Output of a DFT surrogate for materials that may not exist.

| Formula | Symmetry | Method | Estimated energy gap [eV] |
|---|---|---|---|
| La2Fe5Ge3Ir2Pt2 | P-1 | ML-HSE06 hybrid DFT | 0.00 |